Compound	Space group	Functional	Maximum sphere-projected spin moment [μB]
BaCdMnNbO6	I-4m2, #119	ML-r2SCAN+U	3.33
Al2Cu7Au7F24	P-1	ML-DFT (r2SCAN)	0.54
ZrNiIr6	P4/mmm	ML-DFT (r2SCAN)	0.92
FeS14W2Y6	P-4, #81	ML-DFT (r2SCAN)	3.43
Ir12Mg3Rh	Pmmm, #47	ML-DFT (r2SCAN)	0.50
CoWO3(SeO4)	Pmmn	ML-r2SCAN+U	2.66
Al2CuO8Ra3	P2/c, #13	ML-DFT (r2SCAN)	0.51
As7Cu9Ge3Sr2	P-6, #174	ML-DFT (r2SCAN)	0.36
Ac2FeAlO6	P4/mbm	ML-r2SCAN+U	3.92
Cu2F6Mg	C2/c, #15	ML-r2SCAN+U	0.78
Ca2CoF8	P-1, #2	ML-DFT (r2SCAN)	1.03
IrNiTi	Ama2, #40	ML-DFT (r2SCAN)	0.34
BiPd6V	P4/mmm, #123	ML-DFT (r2SCAN)	1.80
B4Cr3O12Sr	Immm, #71	ML-r2SCAN+U	2.34
Ba3CoCu3ZnZr2	P21/m, #11	ML-DFT (r2SCAN)	1.05
CdFeI5	Cmc21, #36	ML-r2SCAN+U+rVV10	3.92
AsCuHO5Sr	Pnma, #62	ML-r2SCAN+U	0.70
NiScF5	C2/c	ML-r2SCAN+U	1.74
Mn4Si7Zr4	I4/mmm, #139	ML-DFT (r2SCAN)	2.43
Ir3NbNi4W4	C2/m, #12	ML-DFT (r2SCAN)	0.37
MnPt5Ti2Zr2	P4/mmm, #123	ML-DFT (r2SCAN)	4.03
LaNiRhS6	P42nm, #102	ML-r2SCAN+U	1.24
CrInSe3	Cmc21, #36	ML-r2SCAN+rVV10	2.93
Al2Bi2Mn3Ti9	Amm2, #38	ML-DFT (r2SCAN)	2.66